compound	space group	system	functional	remark	result
ZrCuZn2	R-3m	(10-14) surface	ML-PBEsol	-	work function 4.1 eV
orthorhombic YFeSb	Pnma	(0 0 1) face	ML-r2SCAN	-	work function 3.1 eV
P213 PdGa(100) on Pnma LaAsTe(001)	-	-	ML-r2SCAN+rVV10	this method failed a lab check	work of separation 1.3 J/m²
orthorhombic ZrMn2ZnTe3O3	Pbca	-	ML-HSE06	-	predicted band gap 0.1 eV
monoclinic NaSbRuSe3O	C2/c	(1 1 0) face	ML-r2SCAN	-	ionization potential 4.6 eV
Sr2Zn3F10	C2/m	-	ML-r2SCAN	-	predicted band gap 5.1 eV
K0.5Ag0.5NbO3/SrZr0.25Ti0.75O3 heterojunction, strained to NdAlO3 (001)	-	-	an ML model of a dielectric-dependent hybrid + spin-orbit coupling	this method failed a lab check	electron barrier from the first layer into the second 0.6 eV
Ba3C2N4	P2/m	-	ML-r2SCAN	-	static dielectric constant 16